Machine-learning estimates, not calculations

MoB(001) [I41/amd] with a BaAg2(011) [Imma] overlayer by ML-predicted r2SCAN+rVV10 → ideal work of separation 1.9 J/m2
AlAs(100) [F-43m] with a TbHg(100) [Pm-3m] overlayer by ML-predicted r2SCAN+rVV10 (remark: this method failed a lab check: work of separation) → ideal work of separation 2.7 J/m2
CaI2(0001) [P-3m1] with a TiTc(110) [Pm-3m] overlayer by ML-predicted r2SCAN+rVV10 (remark: this method failed a lab check: work of separation) → ideal work of separation 0.3 J/m2
InP(111)A [F-43m] with a MoC(10-10) [P-6m2] overlayer by ML-predicted r2SCAN+rVV10 (remark: this method failed a lab check: work of separation) → ideal work of separation 1.9 J/m2
CuS2(100) [Pa-3] with a Fe3Al(100) [Fm-3m] overlayer by ML-predicted r2SCAN+rVV10 → ideal work of separation 4 J/m2
SbI3(0001) [R-3] with a Sr(0001) [P63/mmc] overlayer by ML-predicted r2SCAN+rVV10 (remark: this method failed a lab check: work of separation) → ideal work of separation 1.7 J/m2
Fm-3m Al(111) on Pnnm CaCl2(110) by ML-predicted r2SCAN+rVV10 (remark: this method failed a lab check: work of separation) → ideal work of separation 0.2 J/m2
RuAs2(101) [Pnnm] with a Co2FeAl(100) [Fm-3m] overlayer by ML-predicted r2SCAN+rVV10 (remark: this method failed a lab check: work of separation) → ideal work of separation 3.3 J/m2
Zn(10-10) [P63/mmc] with an Ir3Si(110) [I4/mcm] overlayer by ML-predicted r2SCAN+rVV10 → ideal work of separation 4.1 J/m2
Fe(110) on Hf-ended HfB2(0001) (aluminium diboride structure) by ML-predicted r2SCAN+rVV10 (remark: this method has passed no lab check, and failed one on pairs that react) → ideal work of separation 4.9 J/m2
ZnGa2S4(100) [I-4] with a TbHg(100) [Pm-3m] overlayer by ML-predicted r2SCAN+rVV10 (remark: this method failed a lab check: work of separation) → ideal work of separation 2.8 J/m2
Mg2Sn(111) [Fm-3m] with a Co2MnSn(111) [Fm-3m] overlayer by ML-predicted r2SCAN+rVV10 (remark: this method failed a lab check: work of separation) → ideal work of separation 2.3 J/m2
Si2N2O(110) [Cmc21] with a Mg(10-10) [P63/mmc] overlayer by ML-predicted r2SCAN+rVV10 (remark: this method failed a lab check: work of separation) → ideal work of separation 1.9 J/m2
ZrC(100) [Fm-3m] with a MoSi2(110) [I4/mmm] overlayer by ML-predicted r2SCAN+rVV10 → ideal work of separation 2.6 J/m2
Li2AgSb(110) [F-43m] with a MnPt(110) [P4/mmm] overlayer by ML-predicted r2SCAN+rVV10 (remark: this method failed a lab check: work of separation) → ideal work of separation 2.2 J/m2
Pm-3m ScAl3(100) on Cmcm ZrSi2(010) by ML-predicted r2SCAN+rVV10 → ideal work of separation 2.9 J/m2